Output of a DFT surrogate for known or invented materials (not simulated directly).

CuSbS$_{2}$(001) [Pnma] covered by Co$_{2}$FeAl(100) [Fm-3m] was studied in ML-r2SCAN+rVV10 with HSE06 band edges (remark: this method failed a lab check), where its electron barrier equals 0.7 eV. ZnIn$_{2}$Se$_{4}$(100) [I-4] covered by Mg(0001) [P6$_{3}$/mmc] was studied in ML-r2SCAN+rVV10 with HSE06 band edges (remark: this method failed a lab check), where its electron barrier equals 0.2 eV. HfO$_{2}$(100) [P4$_{2}$/nmc] covered by SiTe$_{2}$(01-11) [P-3m1] was studied in ML-r2SCAN+rVV10 with HSE06 band edges (remark: this method failed a lab check), where its electron barrier equals 3.4 eV. Li$_{3}$Sb(100) [Fm-3m] covered by Au(110) [Fm-3m] was studied in ML-r2SCAN+rVV10 with HSE06 band edges (remark: this method failed a lab check), where its electron barrier equals 1.0 eV. P213 RhSi(110) on Ia-3 Pr2O3(110) was studied in ML-r2SCAN+rVV10 with HSE06 band edges (remark: this method failed a lab check; 4f levels left out), where its electron barrier equals 1.5 eV. Bi$_{2}$Se$_{3}$O$_{10}$(110) [C2/c] covered by MoC(11-20) [P-6m2] was studied in ML-r2SCAN+rVV10 with HSE06 band edges (remark: this method failed a lab check), where its electron barrier equals 1.6 eV. Within ML-r2SCAN+rVV10 with HSE06 band edges, Li$_{2}$CeP$_{2}$(0001) [P-3m1] covered by Bi$_{2}$Ir$_{2}$O$_{7}$(100) [Fd-3m] (remark: this method failed a lab check) is found to have an electron barrier of 0.6 eV. Within ML-r2SCAN+rVV10 with HSE06 band edges, ScAl$_{3}$C$_{3}$(0001) [P6$_{3}$/mmc] covered by V$_{5}$Si$_{3}$(100) [I4/mcm] (remark: this method failed a lab check) is found to have an electron barrier of 0.3 eV. KF(100) [Fm-3m] covered by CoAl(110) [Pm-3m] was studied in ML-r2SCAN+rVV10 with HSE06 band edges (remark: this method failed a lab check), where its electron barrier equals 3.4 eV. Pnma ZrGe(001) on P-4m2 InGaP2(112) [zincblende (110)] was studied in ML-r2SCAN+rVV10 with HSE06 band edges (remark: this method failed a lab check), where its electron barrier equals 0.9 eV. AlInAs$_{2}$(112) [P-4m2] [zincblende (110)] covered by NiSb(0001) [P6$_{3}$/mmc], lattice match 2 was studied in ML-r2SCAN+rVV10 with HSE06 band edges (remark: this method failed a lab check), where its electron barrier equals 0.7 eV. Within ML-r2SCAN+rVV10 with HSE06 band edges, CdSnAs$_{2}$(110) [I-42d] covered by Tl(0001) [P6$_{3}$/mmc] (remark: this method failed a lab check) is found to have an electron barrier of -0.2 eV. BiVO$_{4}$(001) [Pbcn] covered by CrSb(10-11) [P6$_{3}$/mmc] was studied in ML-r2SCAN+rVV10 with HSE06 band edges (remark: this method failed a lab check), where its electron barrier equals 0.4 eV. Within ML-r2SCAN+rVV10 with HSE06 band edges, CuPN$_{2}$(101) [I-42d] covered by Hf$_{3}$Si$_{2}$(111) [P4/mbm] (remark: this method failed a lab check) is found to have an electron barrier of 1.8 eV. Within ML-r2SCAN+rVV10 with HSE06 band edges, PtO$_{2}$(010) [Pnnm] covered by TiSi$_{2}$(010) [Cmcm] (remark: this method failed a lab check) is found to have an electron barrier of 0.9 eV. AlSb(111)A [F-43m] covered by Ti$_{5}$Te$_{4}$(110) [I4/m], lattice match 2 was studied in ML-r2SCAN+rVV10 with HSE06 band edges (remark: this method failed a lab check), where its electron barrier equals 1.0 eV. Within ML-r2SCAN+rVV10 with HSE06 band edges, InSb(100) [F-43m] covered by NiSb(0001) [P6$_{3}$/mmc] (remark: this method failed a lab check) is found to have an electron barrier of 0.0 eV. RbBr(100) [Fm-3m] covered by SrPd$_{5}$(10-10) [P6/mmm] was studied in ML-r2SCAN+rVV10 with HSE06 band edges (remark: this method failed a lab check), where its electron barrier equals 2.0 eV. Within ML-r2SCAN+rVV10 with HSE06 band edges, NbRuSb(110) [F-43m] covered by V$_{2}$AlC(0001) [P6$_{3}$/mmc] (remark: this method failed a lab check) is found to have an electron barrier of 0.3 eV. Fm-3m Ag(100) on I4/mmm La2O2S(101), fit 3 was studied in ML-r2SCAN+rVV10 with HSE06 band edges (remark: this method failed a lab check), where its electron barrier equals 2.3 eV. Within ML-r2SCAN+rVV10 with HSE06 band edges, WSe$_{2}$(0001) [P6$_{3}$/mmc] covered by PdTe(10-10) [P6$_{3}$/mmc] (remark: this method failed a lab check) is found to have an electron barrier of 1.1 eV. Within ML-r2SCAN+rVV10 with HSE06 band edges, LiRhO$_{2}$(0001) [R-3m] covered by Al(111) [Fm-3m] (remark: this method failed a lab check) is found to have an electron barrier of 1.9 eV. AlGa$_{3}$N$_{4}$(010) [Cm] [wurtzite (11-20)] covered by BaMoO$_{3}$(100) [Pm-3m] was studied in ML-r2SCAN+rVV10 with HSE06 band edges (remark: this method failed a lab check), where its electron barrier equals 1.4 eV. P-6m2 WC(10-10) on R-3m BaGeF6(10-10) was studied in ML-r2SCAN+rVV10 with HSE06 band edges (remark: this method failed a lab check), where its electron barrier equals 3.4 eV. Within ML-r2SCAN+rVV10 with HSE06 band edges, Te(10-10) [P3$_{1}$21] covered by Cu(100) [Fm-3m] (remark: this method failed a lab check) is found to have an electron barrier of 0.2 eV. NiO(100) [Fm-3m] covered by NbN(100) [Fm-3m] was studied in ML-r2SCAN+rVV10 with HSE06 band edges (remark: this method failed a lab check), where its electron barrier equals 2.0 eV. Fm-3m Cu(111) on I41/amd GdVO4(100) was studied in ML-r2SCAN+rVV10 with HSE06 band edges (remark: this method failed a lab check; 4f levels left out), where its electron barrier equals 0.5 eV. LiI(110) [Fm-3m] covered by CoPt(100) [P4/mmm] was studied in ML-r2SCAN+rVV10 with HSE06 band edges (remark: this method failed a lab check), where its electron barrier equals 2.6 eV. Within ML-r2SCAN+rVV10 with HSE06 band edges, R-3m Bi(0001) on Imma MgB7(001) (remark: this method failed a lab check) is found to have an electron barrier of 0.8 eV. P63/mmc Be(10-11) on R-3m TlBiS2(0001) was studied in ML-r2SCAN+rVV10 with HSE06 band edges (remark: this method failed a lab check), where its electron barrier equals 0.2 eV. Within ML-r2SCAN+rVV10 with HSE06 band edges, Al$_{2}$O$_{3}$(100) [C2/m] covered by MoP(10-10) [P-6m2] (remark: this method failed a lab check) is found to have an electron barrier of 3.9 eV. MgH$_{2}$(110) [P4$_{2}$/mnm] covered by W(110) [Im-3m], lattice match 4 was studied in ML-r2SCAN+rVV10 with HSE06 band edges (remark: this method failed a lab check), where its electron barrier equals 1.4 eV.